Task: estimate the ML-HSE06, on the structure from r2SCAN result for triclinic Nb₃Li₅O₁₀ (P-1, No. 2).
Answer: electronic contribution to the relative permittivity at the HSE06 level 3.8

Task: estimate the ML-HSE06 + spin-orbit coupling result for the AlAs₁₋ₓSbₓ (x = 0.4375)/GaAs heterojunction, pseudomorphic on GaAs(001) (remark: this method failed a lab check).
Answer: conduction-band edge of GaAs above that of AlAs₀.₅₆₂₅Sb₀.₄₃₇₅ 0.0 eV